Estimates for ideal, clean interfaces

Within surrogate r2SCAN+rVV10, Ga2O3(100) [C2/m] covered by VB2(10-12) [P6/mmm] (remark: this method failed a lab check: work of separation) is found to have a work of interfacial separation of 1.94 J/m^2.